ML-RPBE gives the (111) surface plane of cubic PdGeSb [F-43m] an adsorption energy of H by RPBE of 0.16 eV.

ML-r2SCAN+rVV10 predicts that the (100) surface plane of monoclinic BaV2O8H4 [C2] has an ionization energy of 7.16 eV.

ML-r2SCAN gives tetragonal TmKTe2 [I4/mcm] a formation energy of -1.51 eV per atom.

an ML model of a dielectric-dependent hybrid with spin–orbit coupling predicts that the Ba0.5Ca0.5Zr0.75Ge0.25O3–LaScO3 heterointerface, coherently strained to (001)-oriented PbSnO3 (remark: this method failed a lab check) has a hole barrier from the first layer into the second of -0.50 eV.

ML-r2SCAN+rVV10 predicts that the BaGeO3(001)/GeAsSe(001) interface (remark: this method failed a lab check) has a work of separation of 0.33 J/m².

ML-r2SCAN+rVV10 gives triclinic AlYBa2Te5 [P-1] a shear modulus of 16.1 GPa.

ML-HSE06 with spin–orbit coupling gives Si0.59375Ge0.40625/Si0.0625Ge0.84375Sn0.09375 on Si(001) (remark: this method failed a lab check) an electron barrier from the first layer into the second of 0.13 eV.

ML-r2SCAN with HSE06 band edges predicts that ZrAg in contact with AlGaN2(000-1) (remark: this method failed a lab check) has an electron barrier of 1.67 eV.

ML-r2SCAN gives PrHg2Sn [P4/mmm] a formation energy of -0.53 eV per atom.

ML-r2SCAN+rVV10 gives the BaF2(110)/Cu2CdSiSe4(110) interface (remark: this method failed a lab check) a work of separation of 0.39 J/m².

an ML model of a learned potential predicts that a-Ge0.19Si0.11Se0.7 has a density of 3.57 g/cm³.

ML-r2SCAN predicts that orthorhombic Zn2Ti [Cmcm] has a plasma frequency of 3.37 eV.